Estimates, from a fitted model

Columns: ML-estimated θ_D [K]; ML-estimated bulk modulus B [GPa]; ML-estimated formation enthalpy [eV/atom]
Ce4In3Ag3Te6S6 is 190 45 -1.18
YPtSb0.08Bi0.92 is 230 110 -1.09
H7MoP9O3 is 290 15 -0.44
Re0.17Mo0.83 is 430 280 -0.01
Mn2.15Ir5In0.04B1.96 (P4/mbm) is 290 260 -0.34
TbRu3C is 390 220 -0.28
TbScSn is 280 67 -0.77
SmCdPb is 200 57 -0.53